# ML estimates for possibly hypothetical materials (not simulated directly)

HfZn2BiSbSe8 [Cc, no. 9] by ML-DFT-r2SCAN → electronic part of the relative permittivity at the r²SCAN level 10.1
Y0.5La0.5GaO3/CaGeO3 heterojunction on K0.5Ag0.5TaO3(001) by an ML model of a dielectric-dependent hybrid + SOC (remark: this method failed a lab check) → band offset VBM(La0.5Y0.5GaO3) − VBM(CaGeO3) 0.03 eV